Estimates, from a fitted model

Columns: ML-estimated energy gap [electron volts]; ML-estimated Debye temperature Θ_D [K]
Cd0.5Zn0.6O0.4Se0.5, 1.73, 236
LiCoC4O4, 4.08, 310
ScPSe3, 1.59, 211
Bi2Y4O9, 3.02, 357
FeRuO4, 0.60, 559
Rb0.05Cs0.95PbI3, 1.85, 103
TlSbP2S6, 2.30, 189
Rb3InP2, 1.25, 170
BiTeRu, 0.17, 277
TlIn0.99Ga0.01Te2, 0.71, 138
CuGa0.77Al0.23Se2, 1.84, 264
Pb0.95Ba0.05F2, 5.67, 213
Na6MoN4, 2.32, 399
Li0.3Rb0.7F, 10.24, 261
LaCuS1.4Se0.6, 2.05, 289
BaTi0.6Mn0.4O3, 2.36, 456
Dy6Ni2Sb2Se3O11, 1.56, 314
PClH4, 6.11, 273
KAg2TaS4, 2.43, 158
P3O4.75S0.25, 5.41, 304
CsZnGa21Sb10As12, 0.73, 287
Be2Ge0.08Si0.92O4, 8.07, 912
RhNb0.8Mo0.2O4, 1.55, 504
HgAgSbSe3, 1.20, 142